compound; method; interface energy E_int [J/m²]
CdS(000-1)/Mo interface; ML-DFT (r2SCAN); 0.78
PdCu on 3C-SiC(110); ML-DFT (r2SCAN); 1.18
ZnO(000-1)/NbNi₃ interface; ML-DFT (r2SCAN); 0.56
GaAs(110)/LaSe interface; ML-DFT (r2SCAN); 0.44
GaAs(100)/MnSi interface; ML-DFT (r2SCAN); 2.25
Ga₂AsP(001)/MgB₂ interface; ML-DFT (r2SCAN); 0.58
H-terminated diamond(100)/Ni interface; ML-DFT (r2SCAN); 2.66
4H-SiC(000-1)/V₃Si interface; ML-DFT (r2SCAN); 1.97
AlGaN₂(000-1)/Yb interface; ML-DFT (r2SCAN); 0.05
AuGa on AlAs(001); ML-DFT (r2SCAN); 0.71
Er on β-Ga2O3(100); ML-DFT (r2SCAN); -6.94
Ge(100)/Pd₂Ga interface; ML-DFT (r2SCAN); 0.67
c-BN(110)/Ni₃Si interface; ML-DFT (r2SCAN); 3.86
β-Ga₂O₃(001)/V₃Pt interface; ML-DFT (r2SCAN); 0.44
Si(110)/Pd₅B₂ interface, with segregated Er; ML-DFT (r2SCAN); -0.48
H-terminated diamond(100)/CoSi₂ interface; ML-DFT (r2SCAN); 2.11